Neural-network predictions for materials that may not exist (not calculations):

We ran ML-r²SCAN+rVV10 with HSE06 band edges on Ga(Sn) in SnS2 (R-3m, No. 166) (remark: further charges may be stable) and found that its transition level above valence band (0/-1) is 0.73 eV.
When K vacancy in Cs6K5Gd4Ge20Au5 (P31m) is calculated with ML-r²SCAN with HSE06 band edges (remark: further charges may be stable), the transition level above valence band (0/-1) is 0.08 eV.
We ran ML-r²SCAN with HSE06 band edges on N(O) in KS2O3 (Cc, No. 9) (remark: further charges may be stable) and found that its transition level above valence band (0/-1) is 2.24 eV.
We ran ML-r²SCAN with HSE06 band edges on Al(Ge) in Ge (P6_3/mmc, No. 194) (remark: further charges may be stable) and found that its transition level above valence band (0/-1) is 0.03 eV.